ML estimates for materials that may not exist.

When a neutral Te vacancy in FeNi2SnTe7 (R3m) (Te-rich) is calculated with ML-r²SCAN+rVV10, the ΔE_f is 1.00 eV.